Compound, Space group, System, Method, Work function Φ [eV]
MgY7Ge4B8(20-21) surface, No. 156, -, ML-r2SCAN, 3.4
Zr8VB9C3, Pm, (11-1) surface, ML-r2SCAN, 3.7
TcMn2B, Cmcm, (023) surface, ML-r2SCAN, 4.5
AlMgB4(0001) surface, No. 191, -, ML-r2SCAN, 3.8
Cu5La(20-23) surface, No. 191, -, ML-r2SCAN, 3.4
TaSe5, Cmcm, (010) surface, ML-vdW-DF3-opt2, 4.5
Os2TaZr(110) surface, No. 221, -, ML-r2SCAN, 4.3
MoNbO2(11-20) surface, No. 166, -, ML-PBEsol, 3.8